non-crystalline La0.64Bi0.23Pb0.06Te0.07O1.505 / ML-r²SCAN with HSE06's shift (remark: a learned potential made the glass; this method failed a lab check) / predicted Tauc gap 3.34 eV
amorphous Si49Al36Zr9B6 oxynitride with 16% N / ML-r²SCAN with HSE06's shift (remark: a learned potential made the glass; this method failed a lab check) / predicted Tauc gap 4.85 eV
SnSe2 (tin diselenide) [P-3m1, no. 164], antimony incorporated on the tin sublattice (SbSn) / ML-r²SCAN+rVV10 with HSE06 band edges (remark: further charges may be stable) / (+/0) donor level above the valence band 0.80 eV
KCr2O4 [Pc, no. 7] / ML-r²SCAN+U / direction-averaged coefficient of linear thermal expansion (CLTE) at 300 K 10.9 ppm/°C
SrTiSi4N7 [P-1] / ML-r²SCAN / compression modulus 176 GPa
C2/c Bi2Se3O10(110) on Imma SiB3(010) / ML-r²SCAN+rVV10 with HSE06 band edges / valence-band offset (Bi2Se3O10 minus SiB3) -2.18 eV
MnZn2F8 [I422] / ML-r²SCAN / mh 4.3 m_0
TiTaV3Al2C3 [Fm-3m, no. 225] / ML-r²SCAN / E_f -0.62 eV per atom